Surrogate-model predictions

Fddd TiSi2(001) on R-3m RbNdS2(10-14); ML-r2SCAN+rVV10 (remark: this method failed a lab check: work of separation); work of separation: 0.8 J/m²
Fm$\bar{3}$m TaN (100)/Fm$\bar{3}$m YP (100) junction; ML-r2SCAN+rVV10; work of separation: 1.6 J/m²
F-43m CuI(100) on P63/mmc MgMoN2(10-12); ML-r2SCAN+rVV10; work of separation: 0.8 J/m²
Pm$\bar{3}$m Pd$_{3}$Sn (111)/Fm$\bar{3}$m ErAs (100) junction; ML-r2SCAN+rVV10; work of separation: 1.8 J/m²
R3m GeTe (11$\bar{2}$0)/Cmc2$_{1}$ Gd$_{3}$GaO$_{6}$ (110) junction; ML-r2SCAN+rVV10; work of separation: 0.5 J/m²
Fm-3m TiC(100) on I4/m Ba2CaWO6(001); ML-r2SCAN+rVV10 (remark: this method failed a lab check: work of separation); work of separation: 2 J/m²
Fm$\bar{3}$m Al (100)/Fd$\bar{3}$m YNi$_{2}$ (100) junction; ML-r2SCAN+rVV10; work of separation: 3.6 J/m²
Pnma MgB$_{4}$ (100)/Cmc2$_{1}$ Ag$_{5}$SbS$_{4}$ (110) junction; ML-r2SCAN+rVV10; work of separation: 0.8 J/m²
P6$_{3}$mc AlN (0001)A/Pnma SrY$_{2}$O$_{4}$ (100) junction; ML-r2SCAN+rVV10; work of separation: 1.3 J/m²
P4/mmm PdHg (110)/P$\bar{3}$m1 Er$_{2}$O$_{2}$Se (0001) junction; ML-r2SCAN+rVV10 (remark: this method failed a lab check: work of separation); work of separation: 0.7 J/m²
Pnma YCuS$_{2}$ (001)/Pnma GeSe (100) junction; ML-r2SCAN+rVV10; work of separation: 0.4 J/m²
I4/m Nb$_{5}$Te$_{4}$ (110)/Fd$\bar{3}$m LuRh$_{2}$ (100) junction; ML-r2SCAN+rVV10; work of separation: 1.9 J/m²
Pnma Co$_{2}$Si (101)/I4/mmm SrO$_{2}$ (001) junction; ML-r2SCAN+rVV10 (remark: this method failed a lab check: work of separation); work of separation: 3 J/m²
Im$\bar{3}$m Na (110)/Fm$\bar{3}$m BaTe (100) junction; ML-r2SCAN+rVV10 (remark: this method failed a lab check: work of separation); work of separation: 0.3 J/m²
Pm$\bar{3}$m TiTc (110)/I4/mmm Pr$_{2}$O$_{2}$Te (103) junction; ML-r2SCAN+rVV10 (remark: this method failed a lab check: work of separation); work of separation: 2 J/m²
P6$_{3}$/mmc C (0001)/Pm$\bar{3}$m SrHg (111) junction; ML-r2SCAN+rVV10; work of separation: 0.6 J/m²
Pnma Ni2Si(100) on C2/c ZrMo2O8(20-1); ML-r2SCAN+rVV10 (remark: this method failed a lab check: work of separation); work of separation: 1.6 J/m²
Pd (001) bonded to tungsten carbide-structured TaN (10$\bar{1}$0); ML-r2SCAN+rVV10 (remark: this method has passed no lab check, and failed one on pairs that react); work of separation: 2.4 J/m²
P31c Si3N4(10-10) on Pnma MoO3(100); ML-r2SCAN+rVV10; work of separation: 1.3 J/m²
Fm-3m TaN(100) on P63/mmc MnAs(10-11); ML-r2SCAN+rVV10; work of separation: 1.8 J/m²
Fd$\bar{3}$m Si (110)/P$\bar{4}$m2 InGaP$_{2}$ (112) [zincblende (110)] junction; ML-r2SCAN+rVV10; work of separation: 2.5 J/m²
Cmcm SnSe (010)/I4/mmm Ba$_{2}$SnO$_{4}$ (001) junction; ML-r2SCAN+rVV10; work of separation: 0.7 J/m²
Pm-3m ZrIr3(111) on R-3m As(0001); ML-r2SCAN+rVV10; work of separation: 2.4 J/m²
P4/mmm MnIr(110) on C2/c V2Se9(110); ML-r2SCAN+rVV10 (remark: this method failed a lab check: work of separation); work of separation: 2.4 J/m²
Sn (100) bonded to diamond-structured C (111); ML-r2SCAN+rVV10 (remark: this method failed its lab check); work of separation: 0.5 J/m²
I4/m Nb$_{4}$N$_{5}$ (001)/P4$_{2}$/mnm MnF$_{2}$ (110) junction; ML-r2SCAN+rVV10 (remark: this method failed a lab check: work of separation); work of separation: 1.4 J/m²
P6$_{3}$/mmc Zn (0001)/Fm$\bar{3}$m NaCl (110) junction; ML-r2SCAN+rVV10 (remark: this method failed a lab check: work of separation); work of separation: 0.4 J/m²
Ce(111) on WO2(111) (tugarinovite structure); ML-r2SCAN+rVV10 (remark: this method has passed no lab check, and failed one on pairs that react); work of separation: 2.6 J/m²
Pnma NiGe (001)/P6/mmm YSi$_{2}$ (10$\bar{1}$1) junction; ML-r2SCAN+rVV10; work of separation: 2 J/m²
NiAl (110) bonded to MoN (0001); ML-r2SCAN+rVV10 (remark: this method has passed no lab check, and failed one on pairs that react); work of separation: 2.9 J/m²
P$\bar{3}$m1 Ba$_{5}$Ta$_{4}$O$_{15}$ (0001)/Fm$\bar{3}$m TmN (100) junction; ML-r2SCAN+rVV10; work of separation: 0.6 J/m²
Pm$\bar{3}$m LaPd$_{3}$ (110)/Pm$\bar{3}$m TiTc (100) junction; ML-r2SCAN+rVV10; work of separation: 3.8 J/m²